Estimated by a model fitted to DFT

| formula | case | functional | result |
|---|---|---|---|
| c-BN | Mn–Sc complex (Mnᵢ–Sc_{B}) | surrogate HSE06 hybrid DFT | complex binding energy ((Sc_{B}–Mnᵢ)[0] from Sc_{B}[0] + Mnᵢ[0], energy cost of separating the pair) 0.79 eV |
| zircon-type HfSiO₄ | Sc–Al complex (Sc_{Hf}–Al_{Si}) | ML-HSE06 hybrid DFT | complex binding energy (neutral defects, energy cost of separating the pair) 0.47 eV |
| low quartz (SiO₂) | O–Hf complex (O_{Si}–Hf_{Si}) | surrogate HSE06 hybrid DFT | complex binding energy ((Hf_{Si}–O_{Si})[0] from Hf_{Si}[0] + O_{Si}[0], energy cost of separating the pair) 1.16 eV |
| bixbyite In₂O₃ | Zn–Ca complex (Zn_{In}–Ca_{In}) | estimated HSE06 hybrid DFT | complex binding energy ((Ca_{In}–Zn_{In})[0] from Ca_{In}[0] + Zn_{In}[0], energy cost of separating the pair) 1.09 eV |